Estimates, from a fitted model

compound | ML-estimated forbidden gap [electron volts]
LiFeSe2 = 0.64
Mn0.2Zn0.8SiN2 = 3.9
Li0.2Na0.8MgVO4 = 3.5
HfS1.03Se0.97 = 1.5
BiFeAsO5 (space group No. 2) = 2.2
ZnSn0.1Ge0.9N2 = 2.9
In4Ge3S10 = 2.1
FeCl3O9 = 3.0